Predictions of a model fitted to DFT for known or invented materials:

Q: What does ML-HSE06 hybrid DFT give for vanadium replacing Mg in Mg₄P₆N₁₂S (#217) (remark: further charges may be stable)?
A: The (0/+1) defect level above the top of the valence band is 3.1 eV.

Q: What does ML-DD-RSH-CAM give for I replacing Se in HfSe₂ (#164) (remark: further charges may be stable)?
A: The (0/+1) defect level above the top of the valence band is 1.3 eV.

Task: estimate the ML-HSE06 hybrid DFT result for In replacing Cd in Cd₃SiO₅ (#129) (remark: further charges may be stable).
Answer: (0/+1) defect level above the top of the valence band 2.5 eV

Task: estimate the ML-HSE06 hybrid DFT result for Cr replacing Mg in olivine MgMnGeO₄ (remark: further charges may be stable).
Answer: (0/+1) defect level above the top of the valence band 2.7 eV

Q: What does ML-r2SCAN with HSE06 band edges give for In replacing Al in La₂ScAlO₆ (#14) (remark: further charges may be stable)?
A: The (0/+1) defect level above the top of the valence band is 0.5 eV.

Q: What does ML-DD-RSH-CAM give for a H interstitial in YScZrO₅ (#14) (remark: further charges may be stable)?
A: The (0/+1) defect level above the top of the valence band is 5.1 eV.

Q: What does ML-HSE06 hybrid DFT give for a Ga-site vacancy in NaTlGa₂Te₃ (#12) (remark: further charges may be stable)?
A: The (0/+1) defect level above the top of the valence band is 0.2 eV.

Task: estimate the ML-HSE06 hybrid DFT result for Mg replacing Cu in Cu₁₀Te₄S₁₃ (#8) (remark: further charges may be stable).
Answer: (0/+1) defect level above the top of the valence band 1.2 eV

Q: What does ML-r2SCAN+rVV10 with HSE06 band edges give for a Se-site vacancy in CdZn₂Se₃ (#9) (remark: further charges may be stable)?
A: The (0/+1) defect level above the top of the valence band is 1.0 eV.

Task: estimate the ML-r2SCAN+rVV10 with HSE06 band edges result for P on Se's site in NbSe3 (P-1) (remark: further charges may be stable).
Answer: (0/+1) defect level above the top of the valence band 0.3 eV

Task: estimate the ML-r2SCAN with HSE06 band edges result for Cl replacing O in NaTaB₂O₆ (#31) (remark: further charges may be stable).
Answer: (0/+1) defect level above the top of the valence band 4.5 eV

Task: estimate the ML-DD-RSH-CAM result for Re replacing vanadium in YVO₄ (#141) (remark: further charges may be stable).
Answer: (0/+1) defect level above the top of the valence band 4.5 eV

Task: estimate the ML-r2SCAN+rVV10 with HSE06 band edges result for N on Se's site in BiAl2Se4 (P4/nnc) (remark: further charges may be stable).
Answer: (0/+1) defect level above the top of the valence band 0.5 eV

Q: What does ML-HSE06 hybrid DFT give for a Sn antisite on the Mg site in Mg₂SnGeP₄ (#82) (remark: further charges may be stable)?
A: The (0/+1) defect level above the top of the valence band is 1.7 eV.

Task: estimate the ML-HSE06 hybrid DFT result for Si on Al's site in ZnInAlO4 (Cmcm) (remark: further charges may be stable).
Answer: (0/+1) defect level above the top of the valence band 3.3 eV

Task: estimate the ML-HSE06 hybrid DFT result for a S-site vacancy in YCuS₂ (#14) (remark: further charges may be stable).
Answer: (0/+1) defect level above the top of the valence band 1.3 eV

Task: estimate the ML-r2SCAN with HSE06 band edges result for N on O's site in Sr2MgTeO6 (C2/m) (remark: further charges may be stable).
Answer: (0/+1) defect level above the top of the valence band 1.3 eV

Q: What does ML-r2SCAN with HSE06 band edges give for Si replacing Al in Al₂CS (#115) (remark: further charges may be stable)?
A: The (0/+1) defect level above the top of the valence band is 1.1 eV.

Q: What does ML-r2SCAN with HSE06 band edges give for Co replacing Cu in CuAuIn₂S₄ (#42) (remark: further charges may be stable)?
A: The (0/+1) defect level above the top of the valence band is 1.3 eV.

Task: estimate the ML-r2SCAN+rVV10 with HSE06 band edges result for In replacing Cd in CdGa₄Sb₄Se (#160) (remark: further charges may be stable).
Answer: (0/+1) defect level above the top of the valence band 0.8 eV

Q: What does ML-r2SCAN with HSE06 band edges give for interstitial O in BaY2O4 (Fd-3m) (remark: further charges may be stable)?
A: The (0/+1) defect level above the top of the valence band is 0.6 eV.

Q: What does ML-HSE06 hybrid DFT give for Cl on O's site in Al2TiO5 (Cmcm) (remark: further charges may be stable)?
A: The (0/+1) defect level above the top of the valence band is 3.8 eV.

Q: What does ML-HSE06 hybrid DFT give for Re replacing Mo in Lu₂MoO₆ (#142) (remark: further charges may be stable)?
A: The (0/+1) defect level above the top of the valence band is 2.3 eV.

Q: What does ML-DD-RSH-CAM give for a Li interstitial in Li₄MoO₅ (#2) (remark: further charges may be stable)?
A: The (0/+1) defect level above the top of the valence band is 4.5 eV.